Values estimated by a neural network for materials that may not exist (not calculations)

1. orthorhombic LaCrO₃(110) on top of cubic GaP(110): ML-r2SCAN+rVV10 with HSE06 band edges VBO (film − the substrate) -1.76 eV
2. cubic BAs(110) on top of cubic Cu₃NbSe₄(110): ML-r2SCAN+rVV10 with HSE06 band edges VBO (film − the substrate) 0.62 eV
3. cubic BaSe(100) on top of cubic Li₃NbO₄(110), lattice match 2: ML-r2SCAN+rVV10 with HSE06 band edges VBO (film − the substrate) 2.43 eV
4. tetragonal SrZnF₄(101) on top of cubic CaO(100): ML-r2SCAN+rVV10 with HSE06 band edges VBO (film − the substrate) -3.20 eV
5. cubic Xe(110) on top of orthorhombic Ca₂GeO₄(100): ML-r2SCAN+rVV10 with HSE06 band edges VBO (film − the substrate) -2.29 eV
6. Zn₄As₂O(001) (I4/mmm) on top of cubic CuI(110): ML-r2SCAN+rVV10 with HSE06 band edges VBO (film − the substrate) 0.45 eV
7. cubic MgAl₂O₄(100) on top of cubic Cu₂O(110): ML-r2SCAN+rVV10 with HSE06 band edges VBO (film − the substrate) -3.30 eV
8. P31c Si3N4(10-10) on P63/mmc MoS2(0001): ML-r2SCAN+rVV10 with HSE06 band edges VBO (film − the substrate) -0.32 eV